Estimated by a model fitted to DFT

compound & symmetry & system & theory & result \\
\hline
baddeleyite-type HfO2 & - & Ca_Hf-Fe_Hf complex & ML-estimated HSE06 & fixed-charge binding energy for Ca_Hf(0) + Fe_Hf(-1) → Ca_Hf–Fe_Hf(-1) 0.83 eV \\
silicon & - & complex of Se replacing a Si atom and a K atom at an interstitial site & estimated HSE06 & binding energy (positive if they attract) (Se_Si(0) + K_i(+1) → Se_Si–K_i(+1)) 0.53 eV \\
monoclinic ZrO2 & - & Mg substituting for Zr adjacent to a vacant Zr site & estimated HSE06 & charge-conserving binding energy for Mg_Zr(-2) + v_Zr(-2) → Mg_Zr–v_Zr(-4) 0.16 eV \\
3C-GaP & - & O occupying one P site next to Sc substituting for Ga & ML-predicted HSE06 & charge-conserving binding energy for O_P(+1) + Sc_Ga(0) → O_P–Sc_Ga(+1) 0.74 eV \\
4H-SiC & P63mc & one P atom in place of a host Si atom with the Si monovacancy as its nearest neighbour & ML-HSE06 & binding energy at E_F = the conduction band's bottom 1.92 eV \\
InGaZnO4 & P2/m & B on Zn's site next to interstitial Zn, an ordered alloy & ML-predicted HSE06 & neutral-state association energy 1.41 eV \\
β-Si3N4 & - & Ga_Si-V_N pair & ML-estimated HSE06 & pair binding energy for a Fermi level at mid-gap 1.72 eV \\
wurtzite GaN & P63mc & Br on N's site next to a vacancy of N & estimated HSE06 & pair binding energy (Br_N(0) + v_N(-1) → Br_N–v_N(-1)) 1.28 eV \\
wurtzite AlN & - & Mn_Al-Y_Al complex & ML-HSE06 & complex binding energy for total charge +2 0.17 eV \\
quartz-type GeO2 & - & nearest-neighbor pair of tin on the germanium site and sulfur on the oxygen site & surrogate HSE06 & E_B (neutral) 0.22 eV \\
HfZrO4 & Pc & Na-on-Hf substitution with W occupying one Zr site as its nearest neighbour, an ordered alloy & surrogate HSE06 & binding energy for Na_Hf(-3) + W_Zr(-2) → Na_Hf–W_Zr(-5) -0.56 eV \\
diamond (C) & - & nearest-neighbor pair of an oxygen atom at an interstitial site and phosphorus on the carbon site & surrogate HSE06 & pair binding energy (P_C(+1) + O_i(-2) → P_C–O_i(-1)) 3.23 eV \\
wurtzite ZnO & P63mc & Be on the Zn site paired with a Ga atom occupying a Zn site & ML-estimated HSE06 & binding energy, neutral complex from neutral partners -0.01 eV \\
alpha-quartz SiO2 & P3221 & nearest-neighbor pair of a S_O substitution and phosphorus at a silicon site & ML-estimated HSE06 & binding energy in the neutral charge state 0.74 eV \\
alpha-Ge & - & 1NN complex of the O_Ge substitutional defect with F at an interstitial site & ML-estimated HSE06 & complex binding energy, O_Ge(+2) + F_i(-1) → O_Ge–F_i(+1) 1.82 eV \\
cuprite Cu2O & - & complex of W at a Cu site and a Cu_i interstitial & ML-HSE06 & binding energy when E_F lies at the valence band's top -0.18 eV \\